# ML estimates for known or invented materials (not calculations)

Q: What does ML-hybrid DFT (HSE06) give for Ba2Co2HF7 [P-1]?
A: The optical refractive index is 1.579.

Task: estimate the ML-PBEsol+U result for Fe6Bi4Ru2S9O12 [P21/m].
Answer: optical refractive index 3.45

Task: estimate the ML-hybrid DFT (HSE06) result for CuNbF7 [I4_1/amd].
Answer: optical refractive index 1.505

Q: What does ML-DFT (r2SCAN) give for Rb2O2H2GeBr4 [P-1]?
A: The optical refractive index is 1.68.

Task: estimate the ML-hybrid DFT (HSE06) result for AcO2 [C2/m].
Answer: optical refractive index 1.90

Q: What does ML-r2SCANh, of the electrons alone, at long wavelengths give for RbCa7W7ReO32 [P2]?
A: The optical refractive index is 1.87.

Q: What does ML-r2SCAN+U and HSE06 give for YCoF5 [C2/c]?
A: The optical refractive index is 1.464.

Q: What does ML-hybrid DFT (HSE06) give for Ga5O12 [P-42m]?
A: The optical refractive index is 1.76.

Task: estimate the ML-r2SCAN+U and HSE06 result for Sr3LaMn2Hf2O12 [P21].
Answer: optical refractive index 2.22

Q: What does ML-DFT (r2SCAN) give for InAsS4 [Imma]?
A: The optical refractive index is 2.54.

Task: estimate the ML-hybrid DFT (HSE06) result for Tl2Pb2O3 [C2/c].
Answer: optical refractive index 2.54

Q: What does ML-DFT (r2SCAN) give for Sr3Te2O9 [P63/mmc]?
A: The optical refractive index is 1.84.

Task: estimate the ML-r2SCAN and r2SCAN+rVV10 result for SrMgIn4Se8 [Pca21].
Answer: optical refractive index 2.45

Q: What does ML-hybrid DFT (HSE06) give for Ba3CoRhO6 [C2/c]?
A: The optical refractive index is 2.20.

Task: estimate the ML-hybrid DFT (HSE06) result for SrLaCuTe2O [Cmcm].
Answer: optical refractive index 2.63

Q: What does ML-r2SCAN, of the electrons alone, at long wavelengths give for barium metavanadate [Cm]?
A: The optical refractive index is 1.99.

Task: estimate the ML-hybrid DFT (HSE06) result for Mg2GaTe3PSe3 [P1].
Answer: optical refractive index 2.51

Q: What does ML-DFT (r2SCAN) give for Sc4Ti3O12 [P-1]?
A: The optical refractive index is 2.30.

Q: What does ML-hybrid DFT (HSE06) give for BaY2S4 [Pnma]?
A: The optical refractive index is 2.29.

Q: What does ML-hybrid DFT (HSE06) give for Ag2NdGaF8 [P2/m]?
A: The optical refractive index is 1.562.

Q: What does ML-hybrid DFT (HSE06) give for Ba2Zn3In4Te3Se6 [Pmn2_1]?
A: The optical refractive index is 2.74.

Task: estimate the ML-hybrid DFT (HSE06) result for La3YH4Se4 [P4/nmm].
Answer: optical refractive index 2.65

Task: estimate the ML-DFT (r2SCAN) result for KBaZrTaO6 [F-43m].
Answer: optical refractive index 2.15

Q: What does ML-r2SCAN+U and HSE06 give for Mn3Ag2Sn2F14 [Fmm2]?
A: The optical refractive index is 1.599.

Q: What does ML-hybrid DFT (HSE06) give for CaYS2Cl [P4/mmm]?
A: The optical refractive index is 2.02.

Task: estimate the ML-hybrid DFT (HSE06) result for Na2SO4·8H2O [P-1].
Answer: optical refractive index 1.460

Q: What does ML-r2SCAN and r2SCAN+rVV10 give for RuBr2O6 [C2]?
A: The optical refractive index is 2.44.

Task: estimate the ML-r2SCAN and HSE06 result for AlCuF6 [P-1].
Answer: optical refractive index 1.628

Q: What does ML-hybrid DFT (HSE06) give for CsCuThS3 [Cmcm]?
A: The optical refractive index is 2.21.

Task: estimate the ML-hybrid DFT (HSE06) result for boron oxide [P-62c].
Answer: optical refractive index 1.532

Task: estimate the ML-DFT (r2SCAN) result for Sr2LaTaO6 [Pc].
Answer: optical refractive index 2.01

Q: What does ML-r2SCAN, of the electrons alone, at long wavelengths give for CaGa2HfN4 [P3121]?
A: The optical refractive index is 2.45.